Estimates for ideal, clean interfaces

## WB2(0001) on ZnGeO3(0001)
ML-r2SCAN+rVV10 results
remark: this method failed a lab check: work of separation
work of separation: 2.24 J/m²